{"formula": "monoclinic Sr3HfO5", "sg": "Pm", "xc": "ML-r²SCAN", "Δn": 0.029}